Task: estimate the ML-HSE result for the (001) face of Ta2Ca2O7 in P-1 (from the bulk band edges).
Answer: electron affinity (EA) 2.17 eV

Task: estimate the ML-HSE result for the (11-1) face of NbAcO4 in C2/c (from the bulk band edges).
Answer: electron affinity (EA) 0.60 eV

Q: What does ML-r2SCAN+U give for the (01-18) surface of PBO3 in R-3c (from the bulk band edges)?
A: The electron affinity (EA) is 2.32 eV.

Task: estimate the ML-HSE result for the (10-1) surface of C6H2Cl3ORb in C2/c (from the bulk band edges).
Answer: electron affinity (EA) 1.61 eV

Task: estimate the ML-r2SCAN+U result for the (110) face of Ti11NiO24 in C2/m (from the bulk band edges).
Answer: electron affinity (EA) 6.25 eV

Q: What does ML-r²SCAN give for the (001) face of NpInO4 in Pnc2 (from the bulk band edges)?
A: The electron affinity (EA) is 4.63 eV.

Q: What does ML-r²SCAN give for the (001) face of WLu2O6 in P2/c (from the bulk band edges)?
A: The electron affinity (EA) is 3.31 eV.

Q: What does ML-HSE give for the (010) surface of K2SiTeO6 in Pmna (from the bulk band edges)?
A: The electron affinity (EA) is 1.39 eV.

Q: What does ML-HSE give for the (012) face of BeCN2 in Fddd (from the bulk band edges)?
A: The electron affinity (EA) is 2.11 eV.

Q: What does ML-HSE give for the (110) face of HfCd6S8 in Fm-3m (from the bulk band edges)?
A: The electron affinity (EA) is 4.50 eV.

Task: estimate the ML-HSE result for the (20-1) surface of Ba3Bi2(VO4)4 in C2/c (from the bulk band edges).
Answer: electron affinity (EA) 2.83 eV

Q: What does ML-r²SCAN give for the (01-12) face of InLiCs2H6 in R-3m (from the bulk band edges)?
A: The electron affinity (EA) is 1.29 eV.

Q: What does ML-HSE give for the (10-11) face of KCSO3F3 in R-3 (from the bulk band edges)?
A: The electron affinity (EA) is 0.60 eV.

Task: estimate the ML-HSE result for the (112) face of MnCeAsO in P4/nmm (from the bulk band edges).
Answer: electron affinity (EA) 2.91 eV

Task: estimate the ML-HSE result for the (101) face of Cd4SrO5 in I4/m (from the bulk band edges).
Answer: electron affinity (EA) 3.72 eV

Task: estimate the ML-HSE result for the (01-1) face of W2Gd6O15 in P-1 (from the bulk band edges).
Answer: electron affinity (EA) 2.93 eV

Task: estimate the ML-r²SCAN result for the (10-10) face of AcLi2NaAs2 in P-3m1 (from the bulk band edges).
Answer: electron affinity (EA) 2.25 eV

Task: estimate the ML-r²SCAN result for the (10-1) surface of ZnBe4O5 in P21 (from the bulk band edges).
Answer: electron affinity (EA) 1.30 eV

Q: What does ML-HSE give for the (110) face of Fe2AlSc2GdO9 in C2/c (from the bulk band edges)?
A: The electron affinity (EA) is 2.96 eV.

Q: What does ML-r2SCAN+U give for the (011) face of FeTiP2O8 in P1 (from the bulk band edges)?
A: The electron affinity (EA) is 4.81 eV.

Q: What does ML-HSE give for the (1-10) surface of Ba2Sr3Mg3Zn2Sb3F11 in P1 (from the bulk band edges)?
A: The electron affinity (EA) is 2.02 eV.

Q: What does ML-r²SCAN give for the (10-1) face of Nd2CaO4 in C2/c (from the bulk band edges) (remark: 4f levels left out)?
A: The electron affinity (EA) is 0.74 eV.

Task: estimate the ML-r²SCAN result for the (100) surface of Zn2O(SeO4) in C2/m (from the bulk band edges).
Answer: electron affinity (EA) 4.92 eV

Q: What does ML-HSE give for the (001) face of Ti2RbH2F11 in P-1 (from the bulk band edges)?
A: The electron affinity (EA) is 4.28 eV.